Learned estimates of DFT results for possibly hypothetical materials:

ML-HSE06 run on (001) Ba3Sc2Se6 surface (C2/m, #12), from the bulk band edges finished: ionization potential = 3.49 eV
ML-r2SCAN+rVV10 run on (111) GaSBr surface (Pca21, #29), from the bulk band edges finished: ionization potential = 7.10 eV
ML-HSE06 run on (0001) SiSb2Te4 surface (P3, #143), from the bulk band edges finished: ionization potential = 4.62 eV
ML-HSE06 run on C6H8ClCuSi2 (C2/c), (110) surface, from the bulk band edges finished: ionization potential = 5.52 eV
ML-r2SCAN run on (001) CsMnP4O12 surface (P21, #4), from the bulk band edges finished: ionization potential = 7.92 eV
ML-HSE06 run on KSiH3 (P21/m), (011) surface, from the bulk band edges finished: ionization potential = 4.59 eV
ML-r2SCAN+rVV10 run on (101) Na2SnSe5 surface (I4/mcm, #140), from the bulk band edges finished: ionization potential = 4.93 eV
ML-HSE06 run on (001) WPSe surface (P21/c, #14), from the bulk band edges finished: ionization potential = 5.38 eV